# Values estimated by a neural network for real and hypothetical materials (not first-principles results)

Calculations on a (0001)-oriented KCdAs surface [P63/mmc] with ML-r2SCAN+rVV10 yield a surface energy of 0.47 J/m².

Calculations on amorphous Si57Ti43 oxide with ML-HSE06 (remark: a learned potential made the glass) yield a predicted gap with tail states of 4.57 eV.

Calculations on a (11-20)-oriented LaAg5 surface [P6/mmm] with ML-r2SCAN yield a work function of 3.88 eV.

Calculations on 4H-CdBr2(0001) [4H polytype] on orthorhombic Sc2S3(001) with ML-r2SCAN+rVV10 with HSE06 band edges yield a valence offset (film less substrate) of -2.36 eV.

With ML-r2SCAN+rVV10, we obtain for fcc Cu(111) covered by tetragonal Cu2HgSiTe4(001), lattice match 2 (remark: this method failed a lab check) a work of separation of 1.42 J/m².

With ML-r2SCAN+rVV10, we obtain for amorphous Sn60Ni40 oxide (remark: a learned potential made the glass) a Young's modulus of 124 GPa.

With ML-r2SCAN, we obtain for amorphous In55Sn40W5 oxide (remark: a learned potential made the glass) a static dielectric constant of 16.0.

Calculations on Au2Cu [I4/mmm] with ML-r2SCAN yield a shear modulus of 24.7 GPa.

With ML-HSE06+SOC, we obtain for the Hg0.0625Cd0.1875Mg0.75Se/InAlAs (In fraction 0.75) interface, pseudomorphic on GaSb(001) (remark: this method failed a lab check) an electron barrier from the first layer into the second of -0.57 eV.

Calculations on In0.875Ga0.125As/Al0.625Ga0.375As0.5625P0.4375 on Ge(110) with ML-HSE06+SOC (remark: this method failed a lab check) yield an electron barrier from the first layer into the second of 0.74 eV.

With ML-r2SCAN, we obtain for the crystalline Nb3TcN4/HfSiO4 interface (remark: a learned potential made the glass; this method failed a lab check) an effective work function of 4.11 eV.

Calculations on Zr2Si2Ni2Ru2O19 [P1] with ML-HSE06 yield an electronic permittivity of 4.41.

Calculations on Zr3Ir2PdIn3 [P-62m] with ML-r2SCAN yield a plasma frequency of 2.94 eV.

With ML-r2SCAN, we obtain for Mg3Al2NiP6 [Pna21] a static dielectric constant of 14.4.

With ML-HSE06, we obtain for DyZr3AlTe2Cl8 [P42/n] (remark: 4f levels left out) a predicted band gap of 1.61 eV.

Calculations on MgMnTe4 [P21/c] with ML-r2SCAN+rVV10 (remark: without LO-TO splitting) yield a highest zone-center phonon frequency of 218 cm⁻¹.

Calculations on a Cu substitutional on Zn in ZnS [P3m1] (in the growth that favours it most) with ML-r2SCAN with HSE06 band edges (remark: further charges may be stable) yield a formation energy with Fermi level in mid gap of -0.01 eV.

With ML-r2SCAN+rVV10 with HSE06 band edges, we obtain for rhombohedral MoS2(0001) on orthorhombic BaI2(001) a valence offset (film less substrate) of 0.02 eV.

Calculations on a neutral Pd vacancy in ZrPd3Au2 [Cmmm] (Pd-rich) with ML-r2SCAN yield a formation energy of 1.51 eV.

With ML-r2SCAN, we obtain for NaGaOSe [Pmc21] a static dielectric constant of 7.4.

With ML-r2SCAN with HSE06 band edges, we obtain for Ti on Na's site in NaIn5S8 [F-43m] (in the growth that favours it most) (remark: further charges may be stable) a formation energy with Fermi level in mid gap of -1.40 eV.

With ML-r2SCAN, we obtain for a (001)-oriented SrPd4Ag8 surface [I4/mmm] a work function of 4.06 eV.

Calculations on amorphous Ge35Si15S38Se12 with an ML model of a learned potential yield a density of 3.13 g/cm³.

Calculations on the (100) surface of LaHfO [P21/m] with ML-r2SCAN yield a work function of 2.64 eV.

With ML-r2SCAN, we obtain for CaMg5Rh6 [Cmmm] a predicted band gap of 0.00 eV.

With ML-r2SCAN, we obtain for NbTiIr2 [Cmmm] a plasma frequency of 6.09 eV.

Calculations on interstitial Pd in Sn2O(SO4) [P-421c] (in the growth that favours it most) with ML-r2SCAN with HSE06 band edges (remark: further charges may be stable) yield a formation energy with Fermi level in mid gap of 2.33 eV.

Calculations on melt-quenched amorphous Si0.5Ta0.39Al0.11O2.14 with an ML model of a learned potential yield a density of 4.09 g/cm³.

Calculations on an O vacancy defect in Rb3BiPa2O9 [P-3m1] (in the growth that favours it most) with ML-r2SCAN with HSE06 band edges (remark: further charges may be stable) yield a formation energy with Fermi level in mid gap of 0.83 eV.

With ML-r2SCAN+rVV10, we obtain for a (110)-oriented BaPa2O6 surface [P42/mnm] a surface energy of 0.96 J/m².

With ML-r2SCAN, we obtain for C28H46Ni [P-1] a shear modulus of 5.2 GPa.

Calculations on Mn2Cu3Mo3F24 [P-1] with ML-HSE06 yield an electronic permittivity of 2.67.